Estimates from a network trained on simulations (not first-principles results).

According to ML-r²SCAN, Sc3Pd4Al4 (Immm) has a modulus of rigidity of 34.0 GPa. At the ML-r²SCAN+rVV10 level, tetragonal BaMg2As2 (I4/mmm, tetragonal) shows a modulus of rigidity of 27.6 GPa. According to ML-r²SCAN, triclinic Li3NpMn3V14Se30 (P-1, triclinic) has a modulus of rigidity of 30.5 GPa. At the ML-r²SCAN level, triclinic C20H13ClO2S (P-1, triclinic) shows a modulus of rigidity of 4.56 GPa. At the ML-r²SCAN level, trigonal Cr2PN (P312, trigonal) shows a modulus of rigidity of 126 GPa. At the ML-r²SCAN level, hexagonal Ba3Ni6Ag3Sn2Pd (P-6m2, hexagonal) shows a modulus of rigidity of 25.4 GPa. At the ML-r²SCAN level, La2Y14Zn3Cu7Ru8 (Cmmm) shows a modulus of rigidity of 35.2 GPa. According to ML-r²SCAN+rVV10, orthorhombic RbSbSe3 (Immm, orthorhombic) has a modulus of rigidity of 8.6 GPa.